Estimated by a model fitted to DFT

corundum (Al<sub>2</sub>O<sub>3</sub>), Te-O pair (Te<sub>O</sub>–O<sub>i</sub>)
functional: estimated HSE06
binding energy (positive if they attract) (Fermi level at mid-gap): 1.06 eV

Ge, Sb-Cu pair (Sb<sub>Ge</sub>–Cu<sub>i</sub>)
functional: ML-estimated HSE06
binding energy (positive if they attract) (Sb_Ge(+1) + Cu_i(+1) → Sb_Ge–Cu_i(+2)): -0.32 eV

Si, Al-Au pair (Al<sub>Si</sub>–Au<sub>Si</sub>)
functional: ML-estimated HSE06
binding energy (positive if they attract) (Al_Si(-1) + Au_Si(0) → Al_Si–Au_Si(-1)): 0.71 eV

quartz (SiO<sub>2</sub>) (space group P3<sub>2</sub>21, no. 154), Sc-Sn pair (Sc<sub>Si</sub>–Sn<sub>Si</sub>)
functional: surrogate HSE06
binding energy (positive if they attract) (between neutral defects): 0.2 eV

tungstenite (WS<sub>2</sub>) (space group P6<sub>3</sub>/mmc, no. 194), Sn-H pair (Sn<sub>W</sub>–H<sub>i</sub>)
functional: ML-estimated HSE06
binding energy (positive if they attract) (between neutral defects): 1.74 eV

monoclinic ZrO2 (space group P21/c), Al on Zr's site next to Sn on Zr's site
functional: ML-HSE06
binding energy (positive if they attract) (Al_Zr(-1) + Sn_Zr(-2) → Al_Zr–Sn_Zr(-3)): 0.13 eV

zinc-blende InP (space group F-43m), Mg on In's site next to Sr on In's site
functional: ML-estimated HSE06
binding energy (positive if they attract) (Mg_In(-1) + Sr_In(+1) → Mg_In–Sr_In(0)): 0.44 eV

monoclinic HfO<sub>2</sub>, Li-Li pair (Li<sub>Hf</sub>–Li<sub>i</sub>)
functional: ML-estimated HSE06
binding energy (positive if they attract) (between neutral defects): 5.54 eV

rhombohedral LaAlO<sub>3</sub> (space group R-3c, no. 167), Zr-H pair (Zr<sub>Al</sub>–H<sub>i</sub>)
functional: estimated HSE06
binding energy (positive if they attract) (between neutral defects): 2.81 eV

InGaZnO<sub>4</sub> (space group P2/m, no. 10), Al-P pair (Al<sub>Ga</sub>–P<sub>Zn</sub>), an ordered alloy
functional: surrogate HSE06
binding energy (positive if they attract) (Al_Ga(0) + P_Zn(+1) → Al_Ga–P_Zn(+1)): 0.07 eV

GaN, Cl-Co pair (Cl<sub>i</sub>–Co<sub>i</sub>)
functional: ML-estimated HSE06
binding energy (positive if they attract) (Cl_i(+1) + Co_i(+1) → Cl_i–Co_i(+2)): 0.09 eV

cassiterite (SnO<sub>2</sub>), C-Na pair (C<sub>O</sub>–Na<sub>i</sub>)
functional: surrogate HSE06
binding energy (positive if they attract) (between neutral defects): 1.22 eV

tetragonal GeO<sub>2</sub>, F-N pair (F<sub>i</sub>–N<sub>i</sub>)
functional: surrogate HSE06
binding energy (positive if they attract) (F_i(-1) + N_i(-1) → F_i–N_i(-2)): 0.3 eV

HfZrO<sub>4</sub> (space group Pc, no. 7), vacancy-O pair (V<sub>Zr</sub>–O<sub>i</sub>), an ordered alloy
functional: estimated HSE06
binding energy (positive if they attract) (between neutral defects): 2.2 eV

hexagonal La<sub>2</sub>O<sub>3</sub> (space group P-3m1, no. 164), Hf-Cu pair (Hf<sub>La</sub>–Cu<sub>i</sub>)
functional: ML-HSE06
binding energy (positive if they attract) (Fermi level at mid-gap): 0.38 eV

ZnO, Fe-Fe pair (Fe<sub>Zn</sub>–Fe<sub>i</sub>)
functional: ML-estimated HSE06
binding energy (positive if they attract) (between neutral defects): 0.48 eV

zinc-blende SiC, Al-Be pair (Al<sub>Si</sub>–Be<sub>i</sub>)
functional: estimated HSE06
binding energy (positive if they attract) (Al_Si(-1) + Be_i(+2) → Al_Si–Be_i(+1)): 1.61 eV

h-BN (space group P6<sub>3</sub>/mmc, no. 194), In-In pair (In<sub>B</sub>–In<sub>B</sub>)
functional: estimated HSE06
binding energy (positive if they attract) (In_B(0) + In_B(0) → In_B–In_B(0)): -0.07 eV

zinc-blende SiGe, Ni-F pair (Ni<sub>Si</sub>–F<sub>i</sub>), an ordered alloy
functional: ML-HSE06
binding energy (positive if they attract) (Ni_Si(0) + F_i(-1) → Ni_Si–F_i(-1)): 0.56 eV

diamond (C), Mg-Co pair (Mg<sub>C</sub>–Co<sub>i</sub>)
functional: ML-HSE06
binding energy (positive if they attract) (Mg_C(-1) + Co_i(+1) → Mg_C–Co_i(0)): 3.24 eV

AlN, Li-Co pair (Li<sub>Al</sub>–Co<sub>i</sub>)
functional: surrogate HSE06
binding energy (positive if they attract) (Li_Al(-2) + Co_i(+1) → Li_Al–Co_i(-1)): 2.02 eV

β-Ga<sub>2</sub>O<sub>3</sub> (space group C2/m, no. 12), I-Mg pair (I<sub>O</sub>–Mg<sub>Ga</sub>)
functional: surrogate HSE06
binding energy (positive if they attract) (I_O(+1) + Mg_Ga(-1) → I_O–Mg_Ga(0)): 0.68 eV

GaAs, Na-vacancy pair (Na<sub>Ga</sub>–V<sub>As</sub>)
functional: ML-predicted HSE06
binding energy (positive if they attract) (Fermi level at the valence band's top): 2.05 eV

rutile TiO<sub>2</sub>, Ga-Be pair (Ga<sub>Ti</sub>–Be<sub>i</sub>)
functional: ML-HSE06
binding energy (positive if they attract) (Ga_Ti(-1) + Be_i(+1) → Ga_Ti–Be_i(0)): 0.23 eV